Estimates for ideal, clean interfaces

Within estimated r2SCAN+rVV10, tetragonal NbAs(001) on top of cubic TaC(100) is found to have a work of separation of 2.99 J/m².